Properties predicted by machine learning for possibly hypothetical materials

We ran ML-r²SCAN+U on CoPa2TiO8 in Cmmm and found that its CBM effective mass is 8.6 mₑ.
We ran ML-r²SCAN+U on beryllium selenate in Cmcm and found that its CBM effective mass is 0.60 mₑ.
When Fe3TeI5 in Cm is calculated with ML-r²SCAN+U+rVV10, the CBM effective mass is 5.2 mₑ.
We ran ML-r2SCAN on Ba3Sr2Zn6S6O5 in C2/m and found that its CBM effective mass is 0.35 mₑ.
When Ba6Ca4Mg2Sn9O30 in P21/m is calculated with ML-r²SCAN+rVV10, the CBM effective mass is 0.36 mₑ.
When RbNaAgCl3 in P21/m is calculated with ML-r²SCAN+rVV10, the CBM effective mass is 0.55 mₑ.
We ran ML-r²SCAN+rVV10 on BaLaBeO3F in P-6m2 and found that its CBM effective mass is 0.84 mₑ.
We ran ML-r²SCAN+U on CaV2Si2NiO10 in Fm-3m and found that its CBM effective mass is 6.4 mₑ.
We ran ML-r²SCAN+U on Np(PO4)Cl in C2/m and found that its CBM effective mass is 10.2 mₑ.
We ran ML-r²SCAN+U on Cu2CoScO5 in C2/m and found that its CBM effective mass is 2.9 mₑ.
When Lu3NpO4Cl4 in Amm2 is calculated with ML-r²SCAN+rVV10, the CBM effective mass is 3.5 mₑ.
When silver thioarsenate in P-43n is calculated with ML-r2SCAN, the CBM effective mass is 0.193 mₑ.